Neural-network predictions for real and hypothetical materials (not simulated directly)

ML-r²SCAN gives Si(111) contacted by Fe3Si, with segregated Se an interfacial energy γ of 1.51 J/m2.
ML-r2SCAN+rVV10 predicts that tetragonal ZrO2(101)/tetragonal Cu2CdSiTe4(001) (remark: this method failed a lab check) has a work of separation of 0.49 J/m2.
ML-r2SCAN+rVV10 with HSE06 band edges gives monolayer SnSe on Pt(100) (remark: this method failed a lab check) an E_c − E_F at the interface of 0.67 eV.
ML-r2SCAN+rVV10 with HSE06 band edges predicts that N on O's site in NiO2 (space group P-3m1) (remark: further charges may be stable) has an acceptor ionization energy (0/−1) of 1.59 eV.
ML-r²SCAN gives Ga8Fe4Ti (space group No. 139) an estimated band-gap energy of 0.00 eV.
ML-r²SCAN gives Ta2Sr3O6 (space group No. 139) an estimated band-gap energy of 0.00 eV.
ML-r²SCAN gives BiTeSe3(331) surface (space group No. 225) a surface formation energy of 0.07 J/m2.
ML-r2SCAN+rVV10 with HSE06 band edges predicts that Al_Mg in InMg2AgSe4 (space group No. 121) (remark: further charges may be stable) has a transition level ε(+1/0) measured from the VBM of 2.17 eV.
ML-r2SCAN+rVV10 gives ordered Hg0.5Mg0.5Ni2Te3(001) surface (space group No. 113) a surface formation energy of 0.36 J/m2.
ML-r²SCAN gives Cd2TeO5 (space group No. 1) an electronic part of the relative permittivity (ε_el) of 4.29.
ML-r²SCAN predicts that AlAg4Ca2Ge3 (space group No. 115) has a compression modulus of 73 GPa.
ML-r2SCAN+rVV10 gives the Bi(0001)/YF3(010) interface (remark: this method failed a lab check) a work of separation of 0.21 J/m2.